Formula	Symmetry	Case	Method	Remark	Result
P63/mmc WS2(0001) on R-3c CaCO3(10-14)	-	-	ML-r2SCAN+rVV10 with HSE06 band edges	-	valence band offset ΔE$_v$ (positive if lower in the substrate) 1.96 eV
Rh$_2$Cu$_3$Al$_3$	R$\bar{3}$m	-	ML-HSE06	-	predicted bandgap energy 0.00 eV
NaCoF4	P21/c	(001) surface, from the bulk band edges	ML-r2SCAN+U	-	E$_{vac}$ − E$_{VBM}$ 8.81 eV
junction between InAlAs (In fraction 0.5625) and GaAs on a (001) In$_{0.3125}$Ga$_{0.6875}$Sb substrate	-	-	ML-HSE06 with spin–orbit coupling	this method failed a lab check	valence band offset ΔE$_v$ (positive if lower in the second layer) -0.41 eV